crystal  symmetry  method  static εr
trigonal ErCuSe2  P3m1, no. 156  ML-r2SCANh  13.9